Estimated by a model fitted to DFT

| Compound | Space group | System | Functional | Result |
|---|---|---|---|---|
| θ-Al2O3 | - | C on the O site next to an extra, interstitial F atom | ML-predicted HSE06 | neutral binding energy 2.79 eV |
| 4H-SiC | - | iron atom at an interstitial site beside substitutional scandium on the silicon sublattice | estimated HSE06 | charge-conserving binding energy for Sc_Si(-1) + Fe_i(+1) → Sc_Si–Fe_i(0) 1 eV |
| monoclinic HfO2 | - | single O vacancy immediately neighbouring Re on the Hf sublattice | ML-HSE06 | binding energy (positive if they attract) (Re_Hf(+3) + v_O(+2) → Re_Hf–v_O(+5)) -1.35 eV |
| Hf0.5Zr0.5O2 in hafnia's polar orthorhombic form, with Hf and Zr in alternate (001) planes | - | complex of tantalum on the hafnium site and titanium at a zirconium site | estimated HSE06 | binding energy evaluated at mid-gap 0.15 eV |
| monoclinic ZrO2 | - | As replacing a Zr atom next to substitutional W on the Zr sublattice | surrogate HSE06 | binding energy for As_Zr(-1) + W_Zr(+2) → As_Zr–W_Zr(+1) 0.81 eV |
| orthorhombic Si2N2O | - | O_N-Sn_Si complex | surrogate HSE06 | binding energy (positive if they attract) (O_N(-1) + Sn_Si(-2) → O_N–Sn_Si(-3)) 0.46 eV |
| h-BN | P63/mmc | substitutional As on the B site next to one F atom in an interstitial position | ML-HSE06 | binding energy with pair and constituents neutral 3.74 eV |
| α-quartz SiO2 | - | one Ag atom in place of a host Si atom with Fe at an interstitial site as its nearest neighbour | ML-estimated HSE06 | binding energy (positive if they attract) (Fermi level at the valence band's top) 1.5 eV |
| bixbyite In2O3 | Ia-3 | Si on In's site next to interstitial vanadium (V, which isn't a vacancy) | surrogate HSE06 | binding energy of the complex (energy released on pairing) for (Si_In–vanadium_i)^{2+} formed from Si_In^{+} + vanadium_i^{+} 0.58 eV |
| β-Si3N4 | - | C_Si-Fe_i pair | ML-HSE06 | binding energy evaluated at mid-gap 1.53 eV |
| wurtzite AlN | P63mc | Zn in place of one Al atom beside a Mn atom occupying an Al site | ML-HSE06 | binding energy when E_F lies at the conduction band's bottom -0.53 eV |